Output of a DFT surrogate for possibly hypothetical materials (not first-principles results).

When a Hf_In center in hexagonal InSb (space group P6₃mc) (growth conditions most conducive to defect formation) is calculated with ML-r2SCAN+rVV10 with HSE06 band edges (remark: further charges may be stable), the defect formation energy with EF halfway between the VBM and CBM is 1.64 eV.

We ran an ML model of the study of a defect (r2SCAN, against HSE06's band edges) on interstitial Zn in Al2SnO4 (space group Ama2) (remark: further charges may be stable) and found that its E_form (mid-gap Fermi level, growth conditions favoring the defect) is 2.29 eV.

When Ag on Ge's site in GeN2 (space group Pa-3) is calculated with an ML model of the study of a defect (r2SCAN, against HSE06's band edges) (remark: further charges may be stable), the E_form (mid-gap Fermi level, growth conditions favoring the defect) is 3.45 eV.

We ran ML-r2SCAN with HSE06 band edges on a Sᵢ center in orthorhombic BaSc₂S₄ (space group Pnma) (growth conditions most conducive to defect formation) (remark: further charges may be stable) and found that its defect formation energy with EF halfway between the VBM and CBM is 1.36 eV.

When a Baᵢ center in orthorhombic BaInF₅ (space group P2₁2₁2₁) (growth conditions most conducive to defect formation) is calculated with ML-r2SCAN with HSE06 band edges (remark: further charges may be stable), the defect formation energy with EF halfway between the VBM and CBM is 1.47 eV.

When a V_Ti center in orthorhombic TiO₂ (space group Pbca) (growth conditions most conducive to defect formation) is calculated with ML-r2SCAN with HSE06 band edges (remark: further charges may be stable), the defect formation energy with EF halfway between the VBM and CBM is 4.28 eV.

We ran ML-r2SCAN+rVV10 with HSE06 band edges on Li on Cd's site in CdSiSb2 (space group I-42d) (in the growth that favours it most) (remark: further charges may be stable) and found that its defect formation energy with EF halfway between the VBM and CBM is 0.18 eV.

We ran ML-r2SCAN+rVV10 with HSE06 band edges on a Bᵢ center in rhombohedral BaLaSbTe (space group R3m) (growth conditions most conducive to defect formation) (remark: further charges may be stable) and found that its defect formation energy with EF halfway between the VBM and CBM is 2.97 eV.

When an As_Ge center in orthorhombic As₂GeS₄ (space group Pnma) (growth conditions most conducive to defect formation) is calculated with ML-r2SCAN with HSE06 band edges (remark: further charges may be stable), the defect formation energy with EF halfway between the VBM and CBM is 0.59 eV.

We ran ML-r2SCAN with HSE06 band edges on a Ceᵢ center in monoclinic K₂Ce₂SnSe₆ (space group C2/m) (growth conditions most conducive to defect formation) (remark: further charges may be stable) and found that its defect formation energy with EF halfway between the VBM and CBM is 1.45 eV.

We ran an ML model of the study of a defect (r2SCAN, against HSE06's band edges) on a Hᵢ center in rhombohedral Y₃ScO₆ (space group R3̄) (remark: further charges may be stable) and found that its E_form (mid-gap Fermi level, growth conditions favoring the defect) is 1.20 eV.

We ran ML-r2SCAN with HSE06 band edges on a V_Si center in orthorhombic SrMgSi (space group Pnma) (growth conditions most conducive to defect formation) (remark: further charges may be stable) and found that its defect formation energy with EF halfway between the VBM and CBM is 1.01 eV.